Machine-learning estimates, not calculations

Q: What does ML-r2SCAN+rVV10 give for the Ni (100) (Fm-3m)/PdCoO2 (01-12) (R-3m) interface?
A: The separation work is 3.08 J m-2.

Q: What does ML-r2SCAN+rVV10 give for the Pt (110) (Fm-3m)/Y2C3 (110) (I-43d) interface?
A: The separation work is 4.65 J m-2.

Task: estimate the ML-r2SCAN+rVV10 result for the PtS2 (0001) (P-3m1)/V2O5 (001) (P21/m) interface.
Answer: separation work 0.26 J m-2

Task: estimate the ML-r2SCAN+rVV10 result for the TaSe3 (001) (P21/m)/Rh (111) (Fm-3m) interface.
Answer: separation work 1.89 J m-2

Q: What does ML-r2SCAN+rVV10 give for P213 FeSi(110) on P42/nmc ZrO2(100)?
A: The separation work is 1.6 J m-2.

Q: What does ML-r2SCAN+rVV10 give for the Pt3Ge (112) (I4/mcm)/Bi2O2Se (103) (I4/mmm) interface (remark: this method failed a lab check: work of separation)?
A: The separation work is 1.46 J m-2.

Q: What does ML-r2SCAN+rVV10 give for the Nb3Al2C (100) (P4132)/Fe2B (001) (I4/mcm) interface?
A: The separation work is 4.19 J m-2.

Q: What does ML-r2SCAN+rVV10 give for the PbTi3O7 (100) (P21/m)/BaF2 (110) (Fm-3m) interface?
A: The separation work is 0.48 J m-2.

Q: What does ML-r2SCAN+rVV10 give for the Pd2B (110) (Pnnm)/SrMg2Bi2 (10-11) (P-3m1) interface (remark: this method failed a lab check: work of separation)?
A: The separation work is 1.51 J m-2.

Q: What does ML-r2SCAN+rVV10 give for Ga (010) on a CrB-type YSi (111) substrate (remark: this method has passed no lab check, and failed one on pairs that react)?
A: The ideal work of separation (W_sep) is 1.76 J m-2.

Q: What does ML-r2SCAN+rVV10 give for P63/mmc Cr2AlC(0001) on Fm-3m CsF(100) (remark: this method failed a lab check: work of separation)?
A: The separation work is 0.44 J m-2.

Task: estimate the ML-r2SCAN+rVV10 result for the Nb3S4 (10-10) (P63/m)/La (0001) (P63/mmc) interface.
Answer: separation work 2.22 J m-2

Q: What does ML-r2SCAN+rVV10 give for the TiRu (100) (Pm-3m)/Cs2P3 (001) (Fmmm) interface (remark: this method failed a lab check: work of separation)?
A: The separation work is 0.64 J m-2.

Q: What does ML-r2SCAN+rVV10 give for the Na (110) (Im-3m)/Pb3O4 (110) (Pbam) interface (remark: this method failed a lab check: work of separation)?
A: The separation work is 1.21 J m-2.

Task: estimate the ML-r2SCAN+rVV10 result for I4/mmm NbGa3(001) on P-3m1 Rb2PtC2(10-10) (remark: this method failed a lab check: work of separation).
Answer: separation work 0.45 J m-2

Task: estimate the ML-r2SCAN+rVV10 result for the CuAu (101) (P4/mmm)/La2BiO2 (101) (I4/mmm) interface.
Answer: separation work 1.45 J m-2

Task: estimate the ML-r2SCAN+rVV10 result for the ThIr5 (0001) (P6/mmm)/Sc2C (0001) (P-3m1) interface.
Answer: separation work 4.65 J m-2

Task: estimate the ML-r2SCAN+rVV10 result for the Hf2Te (100) (C2/m)/CdCl2 (0001) (R-3m) interface (remark: this method failed a lab check: work of separation).
Answer: separation work 0.44 J m-2

Task: estimate the ML-r2SCAN+rVV10 result for the NiSi2 (111) (Fm-3m)/PbTe (110) (Fm-3m) interface (remark: this method failed a lab check: work of separation).
Answer: separation work 0.86 J m-2

Task: estimate the ML-r2SCAN+rVV10 result for I4/mcm Ta2Si(112) on R-3c AlF3(10-11) (remark: this method failed a lab check: work of separation).
Answer: separation work 1.57 J m-2

Q: What does ML-r2SCAN+rVV10 give for the Ba2ZrO4 (001) (I4/mmm)/Ba2CaWO6 (110) (I4/m) interface?
A: The separation work is 2.24 J m-2.

Task: estimate the ML-r2SCAN+rVV10 result for V (110) on a rock salt-type LiCl (110) substrate (remark: this method failed a lab check: a work of adhesion's change between two substrates).
Answer: ideal work of separation (W_sep) 0.79 J m-2

Task: estimate the ML-r2SCAN+rVV10 result for the Ni2Si (100) (Pnma)/TaSe3 (001) (P21/m) interface.
Answer: separation work 1.65 J m-2

Task: estimate the ML-r2SCAN+rVV10 result for the Ag3Sn (021) (Pmmn)/Pd2B (010) (Pnnm) interface.
Answer: separation work 2.56 J m-2

Task: estimate the ML-r2SCAN+rVV10 result for the AlInAs2 (112) (P-4m2) [zincblende (110)]/MoSe2 (0001) (P63/mmc) interface.
Answer: separation work 0.26 J m-2

Task: estimate the ML-r2SCAN+rVV10 result for the Nb5Ge3 (211) (I4/mcm)/MoGe2 (101) (Pnma) interface.
Answer: separation work 3.12 J m-2

Q: What does ML-r2SCAN+rVV10 give for the TaNi3 (001) (Pmmn)/Al (111) (Fm-3m) interface?
A: The separation work is 4.17 J m-2.

Task: estimate the ML-r2SCAN+rVV10 result for Pnma IrGe(001) on P63/mmc AuSn(0001).
Answer: separation work 2.18 J m-2

Q: What does ML-r2SCAN+rVV10 give for the HfSiO4 (100) (I41/amd)/Li2AgSb (110) (F-43m) interface?
A: The separation work is 0.84 J m-2.

Task: estimate the ML-r2SCAN+rVV10 result for Imm2 Cu2GeTe3(010) on Im-3m Fe(100).
Answer: separation work 1.92 J m-2

Q: What does ML-r2SCAN+rVV10 give for the Xe (110) (Fm-3m)/PdSe2 (001) (Pbca) interface?
A: The separation work is 0.18 J m-2.

Task: estimate the ML-r2SCAN+rVV10 result for Pnma CaSnO3(010) on Fd-3m ZnAl2O4(110).
Answer: separation work 1.58 J m-2